Approximate values from a learned model for known or invented materials (not calculations)

PaOs3 in Pm-3m was studied in ML-r²SCAN+rVV10, where its highest magnetic moment on any atom equals 0.290 μB.

Ta2Ni3Zn in P63/mmc was studied in ML-r²SCAN+rVV10, where its highest magnetic moment on any atom equals 0.47 μB.

Within ML-r2SCAN, Zr4Co3CuRh4 in I4mm is found to have a highest magnetic moment on any atom of 1.60 μB.

Within ML-r2SCAN, Hf4V4Fe5SiGe3Ir in P3m1 is found to have a highest magnetic moment on any atom of 2.12 μB.

Within ML-r2SCAN, CuFeO(VO4) in P21 is found to have a highest magnetic moment on any atom of 3.79 μB.

Ni2Mn3O8 in C2/m was studied in ML-r2SCAN, where its highest magnetic moment on any atom equals 2.54 μB.

Within ML-r2SCAN, NaFeMoS5 in C2/c is found to have a highest magnetic moment on any atom of 3.13 μB.

Within ML-PBEsol, Mn9FePt8Al18 in C2/m is found to have a highest magnetic moment on any atom of 2.41 μB.

MgZr3Mn4S12 in I41/amd was studied in ML-r2SCAN, where its highest magnetic moment on any atom equals 4.1 μB.

Within ML-r2SCAN, Lu2Co15Ru2 in Cm is found to have a highest magnetic moment on any atom of 2.02 μB.

Within ML-r²SCAN+U, BaLa2In2CoMoO11 in R-3 is found to have a highest magnetic moment on any atom of 2.64 μB.

Sr23Ni8CuO32 in Pmmm was studied in ML-r²SCAN0, where its highest magnetic moment on any atom equals 1.46 μB.

Ni20O8(NO4)(AsO4)7 in P1 was studied in ML-r²SCAN+U, where its highest magnetic moment on any atom equals 1.73 μB.

CaMnTi2O6 in P42/nmc was studied in ML-HSE06, where its highest magnetic moment on any atom equals 4.2 μB.

Mn6Ir2C in Fm-3m was studied in ML-r2SCAN, where its highest magnetic moment on any atom equals 3.42 μB.

Zn4IrPt in P4/mmm was studied in ML-r2SCAN, where its highest magnetic moment on any atom equals 0.250 μB.

Ce3Al4Ge6 in P-3m1 was studied in ML-r2SCAN, where its highest magnetic moment on any atom equals 0.98 μB.

Gd2Ga6Ge3 in P-62m was studied in ML-r2SCAN, where its highest magnetic moment on any atom equals 7.3 μB.

Lu2Co15Cr2 in Cm was studied in ML-r2SCAN, where its highest magnetic moment on any atom equals 2.27 μB.

Within ML-r2SCAN, CoHf2WN5 in C2/m is found to have a highest magnetic moment on any atom of 1.93 μB.

Within ML-r2SCAN, Sr2MnTaO6 in Fddd is found to have a highest magnetic moment on any atom of 3.20 μB.

Co10SiGe2BPb2 in I4/mcm was studied in ML-PBEsol, where its highest magnetic moment on any atom equals 0.80 μB.

Within ML-r2SCAN, Li3Mn3In2 in P-3m1 is found to have a highest magnetic moment on any atom of 4.1 μB.

Within ML-r2SCAN, Nb6MnPt in Pm-3 is found to have a highest magnetic moment on any atom of 3.30 μB.